- ordered Ba0.875Sr0.125Ru2O6 [P-31m]: ML-r²SCAN+rVV10 incompressibility 97 GPa
- amorphous Sc1O0.91N0.39 on Si: ML-r²SCAN with hybrid band edges (remark: a learned potential made the glass; this method failed a lab check) electron barrier height 1.10 eV
- Ag2TcBr6 [R-3]: ML-hybrid DFT (HSE06) estimated electronic band gap 2.09 eV
- MoBe2H6 [R-3], neutral Mo vacancy (V_Mo), Mo-rich: ML-DFT (r2SCAN) formation enthalpy 0.98 eV
- Fe (iron) [Fm-3m], single hafnium impurity atom: ML-DFT (r2SCAN) heat of solution ΔH_sol from the pure element 0.30 eV
- Cd in contact with a-ZrO2: ML-DFT (r2SCAN) (remark: a learned potential made the glass; this method failed a lab check) eWF 3.86 eV
- Fe5Pt3 [Ima2], neutral Fe vacancy (V_Fe), Fe-rich: ML-DFT (r2SCAN) formation enthalpy 1.20 eV
- Ba5SrO6 [C2/m]: ML-DFT (r2SCAN) electronic contribution to the dielectric constant 3.90
- Ca2Ir2Al [C2/c]: ML-DFT (r2SCAN) formation energy per atom -0.68 eV/atom
- AgMg(BF4)F2 [P1]: ML-DFT (r2SCAN) ε(0) 4.98
- a-(Al2O3)0.37(ZrO2)0.397(HfO2)0.233: ML-r²SCAN with HSE06's shift (remark: a learned potential made the glass; this method failed a lab check) estimated optical band gap (Tauc) 5.47 eV
- AlAsSb (Sb fraction 0.3125)/In0.625Ga0.375As0.8125P0.1875 interface on GaSb(001): ML-HSE06 with spin–orbit coupling (remark: this method failed a lab check) CBM of In0.625Ga0.375As0.8125P0.1875 relative to AlAs0.6875Sb0.3125 -0.79 eV
- Bi2GeS4 [R-3m], Li interstitial defect (Li_i): an ML model of the study of a defect (r²SCAN+rVV10, against HSE06's band edges) (remark: further charges may be stable) mid-gap defect formation energy in the most favourable chemical-potential limit 0.06 eV
- rock-salt NdTe(100) on tetragonal CuGaSe2(110): ML-r²SCAN+rVV10 with HSE06 band edges (remark: this method failed a lab check; 4f levels left out) Φ_Bn 0.37 eV
- Tl2S3 [Cmc21], (010) surface: ML-r²SCAN+rVV10 surface energy 0.30 J m⁻²
- AgCo2O4(010) surface [P2/c]: ML-DFT (r2SCAN) surface energy 1.08 J m⁻²
- CaMoP2O7(001) surface [P2_1/c], from the bulk band edges: ML-hybrid DFT (HSE06) ionization potential (IP) 6.03 eV
- Ba2Hf7O16 [R-3], neutral Ba vacancy (V_Ba), Ba-rich: ML-DFT (r2SCAN) formation enthalpy 8.52 eV
- Pb(111) on A-type sesquioxide-type La2O3(0001): ML-r²SCAN+rVV10 (remark: this method failed a lab check) interface separation energy 0.46 J m⁻²
- AlGaSb2(110)–Ti5Ge3 interface: ML-DFT (r2SCAN) interfacial energy 0.94 J m⁻²
- PdSn4 on SiGe(110): ML-r²SCAN with HSE06 band edges (remark: this method failed a lab check) Φ_Bn 0.84 eV
- lisiguangite (BiCuPtS3), Sn dopant on a Bi site (Sn_Bi), in the growth that favours it most: ML-r²SCAN with HSE06 band edges (remark: further charges may be stable) formation energy with the Fermi level at midgap 0.38 eV
- Ca(001) on rock salt-type KCl(001): ML-r²SCAN+rVV10 (remark: this method failed a lab check) interface separation energy 0.20 J m⁻²
- YCrF7 [P2_1/c]: ML-r²SCAN+U elastic shear modulus 34.9 GPa